Rough figures, taken from calculations and perturbed at random

crystal & space group & case & functional & remark & result \\
\hline
anatase TiO2 & I41/amd & Y_Ti substitutional defect with Y occupying one Ti site as its nearest neighbour & approximate HSE06 & the host may rearrange around Y_Ti–Y_Ti(+1); the host may rearrange around Y_Ti(+1) & charge-conserving binding energy for Y_Ti(0) + Y_Ti(+1) → Y_Ti–Y_Ti(+1) 0.45 eV \\
crystalline InGaZnO4, with Ga and Zn ordered in rows & - & nearest-neighbor pair of tin on the indium site and tin replacing a gallium atom & approximate HSE06 & - & pair binding energy (Sn_Ga(+1) + Sn_In(+1) → Sn_Ga–Sn_In(+2)) -0.16 eV \\